Read every value below as a machine-learned estimate of what the stated method would give, not as a calculation or measurement. Some random noise has been added.

When Ru(0001) bonded to X2 oxyorthosilicate-type Y₂SiO₅(-111) with 10.6 O atoms per square nanometre in between (remark: this method failed a lab check: a work of adhesion's change between two substrates) is treated with estimated r²SCAN+rVV10, the relaxed separation work (lower of the values for leaving the impurity on the film or on the substrate) is 0.93 J m⁻².
The separation energy per unit area (after relaxation, impurity kept on the side that minimizes the energy) for the Cu(111)/TiO₂(110) (rutile type) boundary decorated with 3.9 Ti atoms per square nanometre (remark: this method failed a lab check: a work of adhesion's change between two substrates), according to estimated r²SCAN+rVV10, is 1.68 J m⁻².
Our estimated DFT (r2SCAN) estimate of the work of adhesion (energy per area to part the interface into relaxed surfaces, leaving the impurity where the energy is lower) for Bi(0001) on Mo-terminated rhombohedral MoB2-type MoB₂(0001) with S at an areal density of 12.7 nm^-2 between them (remark: not checked against measurements) is 0.02 J m⁻².
The table lists the estimated r²SCAN+rVV10 work of adhesion (energy per area to part the interface into relaxed surfaces, leaving the impurity where the energy is lower) for an interface holding 3.4 atoms/nm² of S between Pt(111) and fluorite-type CeO₂(111) (remark: this method failed a lab check: a work of adhesion's change between two substrates) as 0.6 J m⁻².
Estimated DFT (r2SCAN) predicts the relaxed work of separation for the Cu(111)/rock salt-type CaO(001) interface with B at 0.73 monolayer coverage (remark: not checked against measurements) to be 1.2 J m⁻².
For Mo(110) in contact with HfO₂(001) (tetragonal zirconia type) across an interface containing O at an areal density of 4.7 nm^-2 (remark: this method failed a lab check: a work of adhesion's change between two substrates), the relaxed work of separation (impurity left on the energetically preferred surface) expected from estimated r²SCAN+rVV10 is 2.4 J m⁻².
Using estimated r²SCAN+rVV10, we find that the relaxed work of separation (cost per unit area of detaching the film, with the impurity on the more favourable face) for Al₃Sc(111) on anti-CdI2-type Ta₂C(0001) with N at 11.1 atoms per nm² between them (remark: this method has passed no lab check, and failed one on pairs that react) is 3.05 J m⁻².
Turning to the Pd(111)/ZrO₂(-111) (baddeleyite type) boundary decorated with F at 4.5 atoms per nm² (remark: this method failed a lab check: a work of adhesion's change between two substrates), the estimated r²SCAN+rVV10 interfacial work of separation (both surfaces relaxed, impurity retained by the one that binds it more strongly) amounts to 1.7 J m⁻².
For an overlayer of Ag(111) on B-terminated CuAl2-type W₂B(001) with C at an areal density of 7.6 nm^-2 at the buried interface (remark: this method has passed no lab check, and failed one on pairs that react), we find the estimated r²SCAN+rVV10 relaxed interfacial work of separation to be 1.7 J m⁻².
Estimated film-substrate work of separation (including relaxation, with the impurity remaining on the surface where it is more stable) for the interface between Ni(111) and scheelite-type SrMoO₄(001) containing C at a coverage of 1/3 ML (remark: not checked against measurements) (estimated DFT (r2SCAN)): 0.58 J m⁻².
The entry for the Cu(001)/W5Si3-type W₅Si₃(101) junction incorporating O at an areal density of 7.7 nm^-2 (remark: not checked against measurements) records the estimated DFT (r2SCAN) separation energy per unit area (after relaxation, impurity kept on the side that minimizes the energy) as 1.1 J m⁻².
The separation energy per unit area (after relaxation, impurity kept on the side that minimizes the energy) that estimated r²SCAN+rVV10 assigns to Tl(0001) in contact with V-terminated aluminium diboride-type VB₂(0001) across an interface containing an amount of Mn equivalent to 0.43 ML (remark: this method has passed no lab check, and failed one on pairs that react) is about 2.3 J m⁻².
The estimated r²SCAN+rVV10 prediction for the relaxed work of separation (impurity left on the energetically preferred surface) of the interface between Ir(001) and Al₂O₃(0001) (corundum type) containing 10.2 H atoms per square nanometre (remark: this method failed a lab check: a work of adhesion's change between two substrates) is 0.9 J m⁻².
The relaxed work of separation (impurity left on the energetically preferred surface) for ZrO₂(101) (tetragonal zirconia type) covered first with 1/3 ML of S and then with Ni(111) (remark: not checked against measurements), according to estimated DFT (r2SCAN), is 0.11 J m⁻².
